These notes report only estimates from a machine-learned model of what the named methods would give, not calculations or measurements. Some random noise has been added.

The entry for As at a site normally held by Si in the interfacial region of amorphous Ga0.7La0.3O1.5/Si(001) (remark: an idealized interface; a learned potential made the glass) records the ML-estimated r2SCAN interface segregation energy (referenced to the dopant inside the semiconductor, negative if the best interface site attracts it) as -0.7 eV.
At the ML-estimated r2SCAN level, the best-site segregation energy (interface minus semiconductor interior) for interstitial S at the boundary between Ge(001) and a film of amorphous TiO2 (remark: an idealized interface; a learned potential made the glass) is about -1.5 eV.
With ML-estimated r2SCAN, the dopant segregation energy for interstitial S at the interface of ErBi on Si(111) (remark: an idealized interface) is about -3.8 eV.
According to ML-estimated r2SCAN, the interface segregation energy (referenced to the dopant inside the semiconductor, negative if the best interface site attracts it) for the S_Si substitutional defect where amorphous SiO1.22N0.52 meets Si(001) (remark: an idealized interface; a learned potential made the glass) equals about -1.84 eV.
When In occupying one Si site at the SiGe(001) face beneath a layer of amorphous Hf0.7Al0.3O1.59N0.18 (remark: an idealized interface; a learned potential made the glass) is treated with ML-estimated r2SCAN, the interface segregation energy is 0.2 eV.
